# Properties predicted by machine learning for known or invented materials

We ran ML-r²SCAN+rVV10 with HSE06 band edges on As on Te's site in Cd3TeS2 [Fdd2] (in the growth that favours it most) (remark: further charges may be stable) and found that its formation energy with the Fermi level at midgap is 0.7 eV. When v_Ga in Ga8Ge3In4Sb6Se3 [P-1] (in the growth that favours it most) is calculated with ML-r²SCAN with HSE06 band edges (remark: further charges may be stable), the formation energy with the Fermi level at midgap is 1.6 eV. We ran an ML model of the study of a defect (r²SCAN, against HSE06's band edges) on interstitial Ag in Li4Mg2SnTe10Ru4 [C2/c] (remark: further charges may be stable) and found that its defect formation energy (DFE) with EF at the center of the band gap, under defect-favoring growth conditions is 1.1 eV. When interstitial P in InPS4 [I-4] (in the growth that favours it most) is calculated with ML-r²SCAN+rVV10 with HSE06 band edges (remark: further charges may be stable), the formation energy with the Fermi level at midgap is 2.5 eV.